Properties predicted by machine learning for known or invented materials.

Compound & Functional & Remark & E$_c$ − E$_F$ at the interface [eV] \\
\hline
ZnS(001)/TiIr interface & ML-r2SCAN with HSE06 band edges & this method failed a lab check & 1.03 \\